Formula	Symmetry	Method	νd
K₂SnO₂S	Cmcm	ML-r2SCAN shifted to the HSE06 gap	23.1
KRbH₂S₃	R3m	ML-r2SCAN+rVV10 shifted to the HSE06 gap	22.4
Tl₆FeBr₈	I4/mmm	ML-r2SCAN+U+rVV10 shifted to the HSE06 gap	15.3
KZrSbHO₂F₅	P1	ML-r2SCAN shifted to the HSE06 gap	47.7
ordered Na₃LaGd₂Se₄.₅S₁.₅	R3̄m	ML-r2SCAN+rVV10 shifted to the HSE06 gap	11.1
Ra2FeSbO6	Fm-3m	ML-r2SCAN+U shifted to the HSE06 gap	17.7
NaSr2ReN4	Pmn21	ML-r2SCAN shifted to the HSE06 gap	14.0
Cs₂RbIrCl₆	Fm3̄m	ML-r2SCAN+rVV10 shifted to the HSE06 gap	37.2
Cs₃Ba₄(SiO₃)₃F₅	P6₃mc	ML-r2SCAN shifted to the HSE06 gap	64
Rb₂Sc₂NpSe₆	P1̄	ML-r2SCAN+rVV10 shifted to the HSE06 gap	9.3
CaCd₂(PO₄)₂	R3̄	ML-r2SCAN+U shifted to the HSE06 gap	56.7
Na3Ba2NpO6	C2/m	ML-r2SCAN shifted to the HSE06 gap	32.9